Rough figures, taken from calculations and perturbed at random

## beta-Si3N4 (P63/m), C on Si's site next to Mg on Si's site
approximate HSE06 results
transition level above valence band (0/-1): 2.46 eV

## baddeleyite-type hafnium oxide, C replacing O complexed with C replacing O
approximate HSE06 results
remark: C_O–C_O(+4) has rearranged away from the named sites; a level of C_O–C_O may be missing
binding energy (positive if they attract) (C_O(+1) + C_O(+3) → C_O–C_O(+4)): 4.37 eV

## CuAu-I ordered GaInAs2, Te replacing As complexed with a vacant As site, an ordered alloy
approximate HSE06 results
transition level above valence band (+2/0): 0.29 eV

## SrTiO3 (I4/mcm), vanadium migration by the interstitial mechanism, tetragonal, charge +5
approximate HSE06 results
migration barrier (in all three dimensions): 2.36 eV

## BN (P63/mmc), Br migration by the interstitial mechanism, hexagonal, charge -1
approximate HSE06 results
migration barrier (within the (0 0 1) plane): 0.56 eV

## BAs (F-43m), S migration by the vacancy mechanism, zinc-blende, on As's site, paired with a vacancy of As, charge 0
approximate r2SCAN results
remark: In r2SCAN the search met a form with two or more host atoms on other elements' sites, 4.0 eV under the path's top; The program warned of excitonic_instability at the lowest form or on the highest hop, so an electronic state may not be the lowest; At the highest saddle the closed shell isn't the lowest electronic state
migration barrier (in all three dimensions): 6.35 eV

## cubic gallium arsenide, As-on-Ga antisite complexed with In replacing Ga
approximate HSE06 results
binding energy (positive if they attract) (between neutral defects): -0.63 eV

## HZO (HfZrO4) (Pc), Mg replacing Hf complexed with N replacing O, an ordered alloy
approximate HSE06 results
remark: the host may rearrange around N_O(+5); N_O(+5) may not be converged
binding energy (positive if they attract) (Mg_Hf(-2) + N_O(+5) → Mg_Hf–N_O(+3)): 2.94 eV